Estimated by a model fitted to DFT

{"formula": "KTbS2 (0001)/K2SnCl6 (100) junction", "xc": "ML-predicted r2SCAN+rVV10", "interfacial work of separation [J/m^2]": 0.5}
{"formula": "A15 W (100)/VTc (111) junction", "xc": "ML-predicted r2SCAN+rVV10", "interfacial work of separation [J/m^2]": 5.98}
{"formula": "Im-3m Li(110) on I41/amd Mo2N(001)", "xc": "ML-predicted r2SCAN+rVV10", "interfacial work of separation [J/m^2]": 2.2}
{"formula": "PbS (100)/SrNiF6 (11-20) junction", "xc": "ML-predicted r2SCAN+rVV10", "interfacial work of separation [J/m^2]": 0.97}
{"formula": "Ti3SiC2 (0001)/Ru (0001) junction", "xc": "ML-predicted r2SCAN+rVV10", "interfacial work of separation [J/m^2]": 5.28}
{"formula": "P212121 Ag2SiO3(001) on P63/m LaBr3(11-20)", "xc": "ML-predicted r2SCAN+rVV10", "interfacial work of separation [J/m^2]": 0.82}
{"formula": "Ni2Si (100)/Tm2O2S (0001) junction", "xc": "ML-predicted r2SCAN+rVV10", "remark": "this method failed a lab check: work of separation", "interfacial work of separation [J/m^2]": 1.63}
{"formula": "Ta (100)/ZrB2 (11-20) junction", "xc": "ML-predicted r2SCAN+rVV10", "interfacial work of separation [J/m^2]": 4.48}
{"formula": "P63/mmc WSe2(0001) on P-6c2 BaTiSi3O9(0001)", "xc": "ML-predicted r2SCAN+rVV10", "interfacial work of separation [J/m^2]": 0.29}
{"formula": "Nb2Se3 (10-1)/SrCl2 (110) junction", "xc": "ML-predicted r2SCAN+rVV10", "remark": "this method failed a lab check: work of separation", "interfacial work of separation [J/m^2]": 0.41}
{"formula": "Bi4Se3 (0001)/V2AlC (0001) junction", "xc": "ML-predicted r2SCAN+rVV10", "interfacial work of separation [J/m^2]": 2.66}
{"formula": "Ni3Sn4 (001)/LiI (100) junction", "xc": "ML-predicted r2SCAN+rVV10", "remark": "this method failed a lab check: work of separation", "interfacial work of separation [J/m^2]": 0.38}